# A fitted model's guesses for possibly hypothetical materials (not first-principles results)

[ML-r2SCAN+rVV10] (010)-oriented SiTi₃Se₈ surface [Fdd2]: IP = 5.85 eV
[ML-r2SCAN+rVV10 with HSE06 band edges] BaNbO₃ (100) deposited on WSe₂ (0001) (remark: this method failed a lab check): electron barrier height = 0.27 eV
[ML-r2SCAN with HSE06 band edges] ZnO [P6₃mc], Cu-for-Zn substitution (Cu_Zn), defect formation energy minimized over growth conditions (remark: further charges may be stable): formation energy with the Fermi level at midgap = 0.86 eV
[ML-DFT-r2SCAN] (010)-oriented Bi₄Ra₃O₁₂ surface [Cmmm]: E_vac − EF = 5.00 eV
[ML-DFT-HSE06] amorphous Te₅₂Ga₂₇As₁₃Ge₈ (remark: a learned potential made the glass): predicted electronic band gap ignoring tail states = 1.55 eV
[ML-DFT-r2SCAN] Zn₂Ir₃Ru₂ZrHf₂LiSi [P3m1]: shear modulus G = 82 GPa
[ML-PBE0] Dy2Ir2O7 [Fd-3m] (remark: 4f levels left out): predicted E_gap = 1.38 eV
[ML-DFT-r2SCAN] amorphous Te65Ti35 oxynitride with 29% N (remark: a learned potential made the glass): ΔE_form = -1.49 eV atom⁻¹
[ML-DFT-r2SCAN] MnSi/AlSb (110) stack: interface energy per unit area = 2.07 J/m^2
[ML-DFT-PBEsol] SnHfMg [P6₃/mmc]: B0 = 87 GPa
[ML-rev-vdW-DF2] SnNbTi [P4/nmm]: predicted E_gap = 0.00 eV
[ML-DFT-r2SCAN] AlInPd₂ [P2₁]: predicted E_gap = 0.00 eV
[an ML model of the study of a defect (r2SCAN, against HSE06's band edges)] Al4O3(AsO4)2 [R32], Mg on Al's site (remark: further charges may be stable): E_form (mid-gap Fermi level, growth conditions favoring the defect) = 0.70 eV
[ML-DFT-r2SCAN] Ag₂KSbTe₃S [Imm2], temperature: 300: isotopically pure average lattice thermal conductivity at room temperature (r2SCAN, BTE) = 0.279 W/(m K)
[ML-DFT-r2SCAN] BeV2O6 [I41/acd]: average electron effective mass = 3.8 m₀
[ML-DFT-r2SCAN] Al₂O₃ with a Tc₃Ni overlayer (remark: a learned potential made the glass; this method failed a lab check): WF_eff = 4.31 eV